Learned estimates of DFT results for possibly hypothetical materials (not calculations)

We ran ML-r2SCAN+rVV10 on Na2Cu2CeTe4 (C2/m) and found that its ΔHf (incl. SOC) is -0.88 eV atom⁻¹.
When Cs2MnBr6 (Fm-3m) is calculated with ML-r2SCAN+rVV10 shifted to the HSE06 gap, the direct absorption onset at α = 10 μm⁻¹ is 1.73 eV.
We ran ML-r2SCAN on rubidium magnesium fluoride (P63/mmc) and found that its estimated ∂Eg/∂(ln V) is -7.76 eV.
We ran ML-r2SCAN+rVV10 on BaSn2S4 (Pnma) and found that its longitudinal sound velocity is 3.34 km s⁻¹.
We ran ML-r2SCAN+rVV10 on Ag2Ru2PuTe4 (Pm) and found that its estimated fundamental gap including spin–orbit effects is 0.00 eV.
We ran ML-r2SCAN on Pd3CdS4 (P-43m) and found that its sum of infrared (IR) band intensities is 966 km/mol.
When Pd3Si (Imm2) is calculated with ML-r2SCAN, the DOS(EF) is 0.338 per eV per atom.
When Pt3Se2S4O18 (Pbcn) is calculated with ML-HSE06, the estimated fundamental gap including spin–orbit effects is 3.01 eV.